Rough figures, taken from calculations and perturbed at random.

Here the E_bind for EF = Ev + Eg/2 (positive means attraction) for hydrogen at an interstitial site adjacent to hafnium at the silicon position in α-quartz silica (P3_221, No. 154) is given by approximate hybrid DFT (HSE06) as about 0.34 eV.
Property: E_bind for n-type limit, EF = Ec (positive means attraction); system: silicon at the hafnium position adjacent to aluminum at the hafnium position in ordered Hf0.5Zr0.5O2 (Pc, No. 7, chemically ordered alloy) (remark: some electrons of Al_Hf–Si_Hf(-3) may be the host's own; some electrons of Si_Hf(-2) may be the host's own); approximate hybrid DFT (HSE06) value: 0.5 eV.
Checked the approximate hybrid DFT (HSE06) metastable E_CBM - E(3+/2+) for phosphorus at the nitrogen position adjacent to cadmium at the gallium position in wurtzite gallium nitride (remark: Cd_Ga–P_N can rearrange into a lower defect) and got 2.33 eV.
For reference, the approximate DFT (r2SCAN) vacancy formation energy for migration of the Sn(Nb)–Va(Nb) pair in bcc niobium is about 3.1 eV.
We report the approximate DFT (r2SCAN) segregation energy from bulk Al0.5Ga0.5As for Al- or Ga-site Mg at the Al0.5Ga0.5As-on-GaAs(001) interface (1.56·10¹⁴ at./cm²) as -0.12 eV.
In the case of magnesium at the zinc position adjacent to gallium at the zinc position in wurtzite zinc oxide, the E_bind for neutral pair from neutral constituents (positive means attraction) from approximate hybrid DFT (HSE06) is about -0.23 eV.
In the approximate r2SCAN+rVV10 with HSE06 band edges description of 4H SiC(0001)A with an orthorhombic Zn2SnO4(101) [spinel (111)] overlayer, the hole barrier from Zn2SnO4 into SiC is about -1.99 eV.
Turning to silicon at the hafnium position adjacent to carbon at the oxygen position in baddeleyite-type hafnium oxide, the approximate hybrid DFT (HSE06) metastable E_CBM - E(2+/+) amounts to about 2.11 eV.
The Schottky barrier height for electrons that approximate r2SCAN+rVV10 with HSE06 band edges assigns to P-6m2 MoC(10-10) on C2/m As2Te3(100) (remark: this method failed a lab check: a barrier's change between two metals on one substrate) is 0.47 eV.
The short answer is that the approximate DFT (r2SCAN) E(+/0) - E_VBM for S on N's site next to a vacancy of Ga in wurtzite GaN (P63mc) (remark: S_N–v_Ga can rearrange into a lower defect) is about 0.5 eV.
Approximate hybrid DFT (HSE06) electron barrier from Si0.25Ge0.75 into Ge for the interface of Ge on Si0.25Ge0.75(001) (remark: the alloy is an ordered stand-in): -0.01 eV.
